Estimates, from a fitted model

ML-estimated band gap [eV]:
Sr0.75Ca0.25O: 5.67
Sr3Se4: 1.89
Sr3F3BiS2.99Se0.01: 1.77
NiC2S2N1.96O0.04: 2.48
In0.1Ga0.9As0.8P0.2: 1.56
AlScIn2O6 (P63cm): 3.91
V2Na3K5S9: 2.13
CuGa3Sb2Se2: 0.87